Machine-learning estimates for real and hypothetical materials (not simulated directly).

- LuGaF6 (Fm-3m): ML-HSE electronic part of the relative permittivity (ε_el) 1.9